Surrogate-model predictions

* AlN, Pd on interstitial sites in charge state +2, wurtzite: ML-estimated HSE06 migration barrier 1.55 eV
* rutile GeO2, silver substituting for germanium next to a fluorine atom occupying an oxygen site: surrogate HSE06 binding energy, neutral complex from neutral partners 3.98 eV
* θ-Al2O3 in C2/m, Ca on the Al site paired with Ga in place of one Al atom: ML-HSE06 binding energy (attraction positive) for Ca_Al(-1) + Ga_Al(0) → Ca_Al–Ga_Al(-1) -0.01 eV
* monoclinic HfO2 in P21/c, Li on Hf's site next to Mn on Hf's site: surrogate HSE06 Fermi-level-dependent binding energy at the conduction band's bottom -1.73 eV
* bixbyite In2O3, 1NN complex of one Mg atom in place of a host In atom with an extra Li atom between lattice sites: ML-predicted HSE06 binding energy of the complex formed via Mg_In(-1) + Li_i(+1) → Mg_In–Li_i(0) 0.64 eV
* diamond cubic Si in Fd-3m, Zn replacing a Si atom next to a Mn atom at an interstitial site: ML-HSE06 binding energy for Zn_Si(-1) + Mn_i(+1) → Zn_Si–Mn_i(0) 2.01 eV
* InGaZnO4 in P2/m, one Nb atom in place of a host Ga atom paired with substitutional Mn on the In site at nearest-neighbour distance, an ordered alloy: ML-HSE06 binding energy (positive if they attract) (Fermi level at the conduction band's bottom) 0.15 eV
* 3C-SiC, vacancy of C next to interstitial Cl: ML-estimated HSE06 (remark: shallow levels aren't counted) +2/+1 thermodynamic level (from VBM) 0.9 eV
* anatase TiO2, first-neighbour pair formed by one C atom in place of a host O atom and the Ti monovacancy: surrogate HSE06 (remark: shallow levels aren't counted) ε(+4/+2) above the valence band maximum 1.54 eV
* α-quartz SiO2, C_O-Sc_Si complex: estimated HSE06 energy gain upon C_O(-2) + Sc_Si(-1) → C_O–Sc_Si(-3) -1.32 eV
* C-type Sc2O3, Sr-on-Sc substitution adjacent to substitutional Be on the Sc site: surrogate HSE06 binding energy in the neutral charge state 1.63 eV
* rutile SnO2, diffusing H interstitials with charge -1: estimated r2SCAN migration barrier 0.68 eV
* zinc-blende GaAs, gallium at an arsenic site paired with an extra, interstitial nickel atom: estimated HSE06 neutral-state association energy 1.06 eV
* sinoite (Si2N2O), Ti on Si's site next to interstitial Cu: surrogate HSE06 binding energy (positive if they attract) (between neutral defects) 2.13 eV
* hexagonal La2O3, Se_O-Cl_i pair: surrogate HSE06 (remark: shallow levels aren't counted) CBM-referenced depth of ε(+5/+3) 4.5 eV
* zinc-blende ZnS, interstitial Hf atom [0]: ML-estimated r2SCAN energy barrier for diffusion (excluding formation) 1.22 eV